Estimates for ideal, clean interfaces

formula	theory	remark	work of separation [J/m²]
Nb4O5 (201) [P42/nmc]/Rh2P (111) [Fm-3m]	ML-predicted r²SCAN+rVV10	-	2.02
Pt2Si3 (0001) [P63/mmc]/Ag2GeS3 (010) [Cmc21]	ML-predicted r²SCAN+rVV10	this method failed a lab check: work of separation	1.61
NiTe2 (0001) [P-3m1]/Sn (110) [I41/amd]	ML-predicted r²SCAN+rVV10	-	0.72
FeNi3 (111) [Pm-3m]/YB6 (111) [Pm-3m]	ML-predicted r²SCAN+rVV10	-	3.12
I4/mmm TiAl3(112) on Pm-3m TiRe(110)	ML-predicted r²SCAN+rVV10	-	4.78
Fm-3m CaO(100) on Pmn21 AgCd2GaS4(100)	ML-predicted r²SCAN+rVV10	-	0.71
PtGe2 (101) [Pnnm]/NiB (010) [Cmcm]	ML-predicted r²SCAN+rVV10	-	2.18
Ta2Se3 (10-1) [P21/m]/Mo3Ga (110) [Pm-3n]	ML-predicted r²SCAN+rVV10	-	2.15
Fm-3m Ca(100) on I4/mcm Pt3Ge(101)	ML-predicted r²SCAN+rVV10	-	2.79
Ta2N (11-2-1) [P-31m]/InSe (0001) [P-6m2]	ML-predicted r²SCAN+rVV10	this method failed a lab check: work of separation	1.4
Fm-3m TiC(100) on F-43m ZrCoBi(110)	ML-predicted r²SCAN+rVV10	this method failed a lab check: work of separation	1.92
Be (10-11) [P63/mmc]/CaAg (001) [Cmcm]	ML-predicted r²SCAN+rVV10	-	2